Surrogate-model predictions

Pm-3m RbAu(100) on F-43m AlP(110) by ML-predicted r2SCAN+rVV10 => work per unit area to separate the interface into two free surfaces 1.15 J/m^2
Sr(111) on GeO2(100) (rutile structure) by ML-predicted r2SCAN+rVV10 (remark: this method failed a lab check: a work of adhesion's change between two substrates) => reversible work per unit area to separate the interface into two free surfaces 2.35 J/m^2
NbN (10-10) (P-6m2) grown on CoGa (111) (Pm-3m) by ML-predicted r2SCAN+rVV10 => work per unit area to separate the interface into two free surfaces 2.96 J/m^2
Im-3m Cr(110) on Fd-3m HfMo2(110) by ML-predicted r2SCAN+rVV10 => work per unit area to separate the interface into two free surfaces 3.98 J/m^2
TiGa3 (001) (I4/mmm) grown on Ti5Si3 (10-10) (P6_3/mcm) by ML-predicted r2SCAN+rVV10 => work per unit area to separate the interface into two free surfaces 3.61 J/m^2
I4/mcm Cr5B3(112) on Cmcm ZrSi(001) by ML-predicted r2SCAN+rVV10 => work per unit area to separate the interface into two free surfaces 3.92 J/m^2
NiB (111) (Cmcm) grown on CaTe (100) (Fm-3m) by ML-predicted r2SCAN+rVV10 (remark: this method failed a lab check: work of separation) => work per unit area to separate the interface into two free surfaces 0.79 J/m^2
In (001) (I4/mmm) grown on W (111) (Im-3m) by ML-predicted r2SCAN+rVV10 => work per unit area to separate the interface into two free surfaces 3.04 J/m^2